ML estimates for known or invented materials (not calculations):

[an ML model of a dielectric-dependent hybrid+SOC] β-AlGa0.75In0.25O3/β-Al0.25In0.25Ga1.5O3 heterojunction (substrate: β-AlIn0.25Ga0.75O3(001)) (remark: this method failed a lab check): VBO (first layer − the second layer) = -0.16 eV
[an ML model of a dielectric-dependent hybrid+SOC] β-In0.25Ga1.75O3/β-Al1.5Ga0.5O3 on β-Ga2O3(−201) (remark: this method failed a lab check): VBO (first layer − the second layer) = 0.50 eV
[an ML model of a dielectric-dependent hybrid+SOC] Sr0.5Ba0.5ZrO3/Ca0.5Ba0.5SnO3 heterojunction (substrate: PrScO3(001)) (remark: this method failed a lab check): VBO (first layer − the second layer) = 0.23 eV
[an ML model of a dielectric-dependent hybrid+SOC] Pb0.5Sr0.5TiO3/NaSb0.5Ta0.5O3 heterojunction (substrate: K0.5Ag0.5TaO3(001)) (remark: this method failed a lab check): VBO (first layer − the second layer) = 1.52 eV
[an ML model of a dielectric-dependent hybrid+SOC] Pb0.5Ba0.5HfO3/LaSc0.25Al0.75O3 heterojunction (substrate: Ca0.5Pb0.5Hf0.25Sn0.75O3(001)) (remark: this method failed a lab check): VBO (first layer − the second layer) = 0.43 eV
[an ML model of a dielectric-dependent hybrid+SOC] SrTiO3/LaGa0.5Al0.5O3 heterojunction (substrate: Ba0.5Pb0.5Hf0.25Ti0.75O3(001)) (remark: this method failed a lab check): VBO (first layer − the second layer) = 0.25 eV
[an ML model of a dielectric-dependent hybrid+SOC] LaAlO3/CaTi0.75Sn0.25O3 heterojunction (substrate: K0.5Na0.5Ta0.75Nb0.25O3(001)) (remark: this method failed a lab check): VBO (first layer − the second layer) = 0.22 eV
[an ML model of a dielectric-dependent hybrid+SOC] BiLuO3/PbHfO3 on BaZr0.75Sn0.25O3(001) (remark: this method failed a lab check): VBO (first layer − the second layer) = 0.12 eV
[an ML model of a dielectric-dependent hybrid+SOC] KSbO3/YScO3 heterojunction (substrate: NdGaO3(001)) (remark: this method failed a lab check): VBO (first layer − the second layer) = -0.57 eV
[an ML model of a dielectric-dependent hybrid+SOC] β-Al1.5In0.25Ga0.25O3/β-Al1.25In0.25Ga0.5O3 heterojunction (substrate: β-Al1.25Ga0.75O3(010)) (remark: this method failed a lab check): VBO (first layer − the second layer) = -0.05 eV
[an ML model of a dielectric-dependent hybrid+SOC] KTaO3/BiAlO3 heterojunction (substrate: LaAl0.25Sc0.75O3(001)) (remark: this method failed a lab check): VBO (first layer − the second layer) = -0.60 eV
[an ML model of a dielectric-dependent hybrid+SOC] β-Al0.25In0.5Ga1.25O3/β-Ga2O3 heterojunction (substrate: β-Ga2O3(−201)) (remark: this method failed a lab check): VBO (first layer − the second layer) = 0.37 eV
[an ML model of a dielectric-dependent hybrid+SOC] KNb0.75Ta0.25O3/AgNbO3 heterojunction (substrate: PbTiO3(001)) (remark: this method failed a lab check): VBO (first layer − the second layer) = -0.82 eV
[an ML model of a dielectric-dependent hybrid+SOC] CaSnO3/LaScO3 heterojunction (substrate: SrTiO3(001)) (remark: this method failed a lab check): VBO (first layer − the second layer) = -0.92 eV
[an ML model of a dielectric-dependent hybrid+SOC] KSb0.5Nb0.5O3/NaSbO3 heterojunction (substrate: SrSn0.5Ti0.5O3(001)) (remark: this method failed a lab check): VBO (first layer − the second layer) = 0.22 eV
[an ML model of a dielectric-dependent hybrid+SOC] AgSbO3/KNb0.75Ta0.25O3 heterojunction (substrate: SrTiO3(001)) (remark: this method failed a lab check): VBO (first layer − the second layer) = 0.71 eV
[an ML model of a dielectric-dependent hybrid+SOC] KTaO3/K0.5Ag0.5Ta0.5Nb0.5O3 heterojunction (substrate: PrScO3(001)) (remark: this method failed a lab check): VBO (first layer − the second layer) = -0.31 eV
[an ML model of a dielectric-dependent hybrid+SOC] β-Al1.25In0.25Ga0.5O3/β-Ga1.25Al0.75O3 heterojunction (substrate: β-Ga2O3(001)) (remark: this method failed a lab check): VBO (first layer − the second layer) = -0.16 eV
[an ML model of a dielectric-dependent hybrid+SOC] BiGaO3/LaAlO3 heterojunction (substrate: SrHf0.5Ge0.5O3(001)) (remark: this method failed a lab check): VBO (first layer − the second layer) = 0.85 eV
[an ML model of a dielectric-dependent hybrid+SOC] β-Al0.5In0.25Ga1.25O3/β-AlGaO3 heterojunction (substrate: β-Al0.75Ga1.25O3(010)) (remark: this method failed a lab check): VBO (first layer − the second layer) = 0.15 eV
[an ML model of a dielectric-dependent hybrid+SOC] β-In0.25Al0.75GaO3/β-Al1.25In0.25Ga0.5O3 heterojunction (substrate: β-Al0.75Ga1.25O3(010)) (remark: this method failed a lab check): VBO (first layer − the second layer) = 0.18 eV
[an ML model of a dielectric-dependent hybrid+SOC] Ba0.5Pb0.5Zr0.25Ti0.75O3/LaLuO3 heterojunction (substrate: CaHfO3(001)) (remark: this method failed a lab check): VBO (first layer − the second layer) = 0.14 eV
[an ML model of a dielectric-dependent hybrid+SOC] Ba0.5Sr0.5HfO3/Sr0.5Pb0.5ZrO3 on LaYO3(001) (remark: this method failed a lab check): VBO (first layer − the second layer) = -1.07 eV
[an ML model of a dielectric-dependent hybrid+SOC] LaInO3/Pb0.5Ca0.5HfO3 heterojunction (substrate: BiInO3(001)) (remark: this method failed a lab check): VBO (first layer − the second layer) = -0.74 eV
[an ML model of a dielectric-dependent hybrid+SOC] BaZrO3/KTaO3 heterojunction (substrate: LaScO3(001)) (remark: this method failed a lab check): VBO (first layer − the second layer) = -0.28 eV
[an ML model of a dielectric-dependent hybrid+SOC] β-Al1.5In0.25Ga0.25O3/β-In0.25Al0.75GaO3 heterojunction (substrate: β-Ga2O3(001)) (remark: this method failed a lab check): VBO (first layer − the second layer) = -0.26 eV
[an ML model of a dielectric-dependent hybrid+SOC] Ca0.5Ba0.5SnO3/SrSnO3 heterojunction (substrate: PrScO3(001)) (remark: this method failed a lab check): VBO (first layer − the second layer) = -0.03 eV
[an ML model of a dielectric-dependent hybrid+SOC] β-In2O3/β-Ga1.75In0.25O3 heterojunction (substrate: β-Ga2O3(−201)) (remark: this method failed a lab check): VBO (first layer − the second layer) = 0.54 eV
[an ML model of a dielectric-dependent hybrid+SOC] β-Al1.5In0.25Ga0.25O3/β-Al0.5In0.25Ga1.25O3 heterojunction (substrate: β-In0.5Ga1.5O3(−201)) (remark: this method failed a lab check): VBO (first layer − the second layer) = -0.33 eV
[an ML model of a dielectric-dependent hybrid+SOC] KTaO3/Ca0.5Sr0.5SnO3 heterojunction (substrate: KNbO3(001)) (remark: this method failed a lab check): VBO (first layer − the second layer) = 0.52 eV
[an ML model of a dielectric-dependent hybrid+SOC] Pb0.5Sr0.5TiO3/K0.5Na0.5Ta0.5Sb0.5O3 heterojunction (substrate: GdScO3(001)) (remark: this method failed a lab check): VBO (first layer − the second layer) = 1.51 eV